Formula	Space group	Theory	Remark	Result
(Ga,Sn)O_x-inserted amorphous SiO2/HfO2 (inserted cations: 50% Ga, 50% Sn)	-	ML-r²SCAN	a learned potential made the glass; this method failed a lab check; the HfO2 is largely crystalline	change in threshold voltage 0.045 V
Nb9TaLu10O40	P2	ML-r²SCAN	without LO-TO splitting	highest Γ-point phonon frequency 855 1/cm